| Crystal | Space group | Theory | εs |
|---|---|---|---|
| monoclinic MgZn5Be4S10 | No. 8 | ML-r2SCAN+rVV10 | 8.0 |
| monoclinic K3Na2Ag3Ti4O12 | No. 12 | ML-r2SCAN+U | 15.7 |
| monoclinic Ni3VO5 | No. 12 | ML-r2SCAN+U and HSE06 | 13.8 |
| Y2MgMoO6 | P21/c | ML-DFT (r2SCAN) | 18.9 |